compound; space group; functional; lowest plasmon energy ħω_pl [eV]
Hf2V3Ir2; C2/m; ML-DFT-r2SCAN; 15.0
zirconium cobalt carbide (ZrCo5C3); C2/m; ML-DFT-r2SCAN; 15.7
ScAg6Ti5 intermetallic; Cmmm; ML-DFT-r2SCAN; 11.2
CaNiGa3 intermetallic; P2/m; ML-DFT-r2SCAN; 13.8
La2Zn4Se3Re; P212121; ML-DFT-r2SCAN; 14.3
Hf6SbIn5; Cmmm; ML-DFT-r2SCAN; 14.4
Eu4ON3; Pm-3m; ML-DFT-r2SCAN; 10.3
PdAl3Sn intermetallic; P21/m; ML-DFT-r2SCAN; 15.4
ScHfRhZn intermetallic; P4mm; ML-DFT-r2SCAN; 13.6
ordered Zr0.75Ti0.25As; C2/m; ML-DFT-r2SCAN; 18.9
Ba2Y2Fe3B6; F222; ML-DFT-r2SCAN; 12.5
Mg5SnZn2 intermetallic; I4/mcm; ML-DFT-r2SCAN; 12.0